Estimated by a model fitted to DFT

I interstitial migration in ordered ferroelectric hafnium zirconate (q=+1) was studied in estimated HSE06, where its migration barrier equals 1.15 eV.